ML-r2SCAN gives HfO₂ with a Ga₃Y metal gate, with 4.5 O/nm² at the interface (remark: a learned potential made the glass) a unrelaxed work of separation of 3.2 J/m². ML-r2SCAN predicts that Y₂Pd₄CuAs₃ (space group P-4m2) has a bulk modulus of 126 GPa. ML-r2SCAN gives EuAlIn (space group Pnma) a plasma frequency of 2.5 eV. ML-HSE06 predicts that ZrAu4 (space group Pnma) has an estimated band gap of 0.0 eV.